Estimated by a model fitted to DFT

formula	space group	system	method	remark	result
c-In2O3	-	C on O's site next to interstitial Na	surrogate HSE06	shallow levels aren't counted	+3/+1 ionization level above the VBM 2.32 eV
alpha-quartz SiO2	P3221	H_i interstitial beside the oxygen vacancy	estimated HSE06	shallow levels aren't counted	+3/+1 charge-state transition energy above the VBM 1.3 eV
4H-SiC	P63mc	Mg at a site normally held by C with substitutional Be on the Si site as its nearest neighbour	surrogate HSE06	shallow levels aren't counted	+1/0 thermodynamic level (from VBM) 0.73 eV
germanium	-	Pd_Ge-Sn_Ge complex	estimated HSE06	shallow levels aren't counted	position of the +1/0 level above the VBM 0.03 eV
cuprite Cu2O	-	Ga-on-Cu substitution as a nearest neighbour of Mo substituting for Cu	ML-estimated HSE06	shallow levels aren't counted	ε(+3/+2) referenced to the valence band edge 0.15 eV
alpha-GaN	-	nitrogen monovacancy next to vanadium at an interstitial site	estimated hybrid DFT (HSE06)	shallow levels aren't counted	(+1/+2) charge transition level above the VBM 2.01 eV
wurtzite AlN	P63mc	1NN complex of Be at a site normally held by Al with a single As atom replacing N	estimated HSE06	shallow levels aren't counted	transition level above valence band (0/-1) 2.29 eV
monoclinic HfO2	-	B_Hf-Cu_i complex	estimated HSE06	shallow levels aren't counted	transition level above valence band (+3/+2) 0.2 eV